Machine-learning estimates (not calculations)

Task: estimate the ML-r²SCAN result for monoclinic LiSbO2 (P2_1, #4).
Answer: formation energy -1.7 eV/atom

Task: estimate the ML-HSE06+D3 result for tetragonal Y5P4O (I4, #79).
Answer: formation energy -2.1 eV/atom

Q: What does ML-r²SCAN give for the monoclinic In3NbS6(20-1) surface (C2/m, #12)?
A: The surface energy is 0.2 J/m2.

Task: estimate the ML-r2SCAN with HSE06's shift result for amorphous lanthanum zirconium magnesium strontium oxide (Zr/(La+Zr+Mg+Sr) = 0.2, Mg/(La+Zr+Mg+Sr) = 0.19, Sr/(La+Zr+Mg+Sr) = 0.08) (remark: a learned potential made the glass; this method failed a lab check).
Answer: predicted Tauc gap 5.1 eV

Q: What does ML-r²SCAN give for YRh on InGaAs2(001)?
A: The interface energy is -0.4 J/m².

Q: What does ML-HSE give for rhombohedral Sc2TeS (R-3m, #166)?
A: The predicted band gap is 0.0 eV.

Q: What does ML-r²SCAN give for monoclinic KNa4Tl2Cl2O4F (Pc, #7)?
A: The hole mass is 4 m_e.

Q: What does ML-r²SCAN give for ZrCa on an a-HfO2 substrate (remark: a learned potential made the glass; this method failed a lab check)?
A: The effective work function is 3.3 eV.

Q: What does ML-r2SCAN+rVV10 with HSE06 band edges give for I4/mcm Mo5Ge3(110) on Ibam SiSe2(110) (remark: this method failed a lab check)?
A: The electron barrier is 0.6 eV.

Q: What does ML-r2SCAN+rVV10 give for amorphous Sb23Ge23Se42Te12 (remark: a learned potential made the glass)?
A: The formation energy is -0.1 eV/atom.

Q: What does ML-r2SCAN+rVV10 give for a CuAu(101)/ZnF2(100) stack (remark: this method failed a lab check)?
A: The work of separation is 0.5 J/m².

Q: What does ML-r2SCAN+rVV10 give for triclinic La9Ge2Te2S3O2 (P1, #1)?
A: The shear modulus is 36 GPa.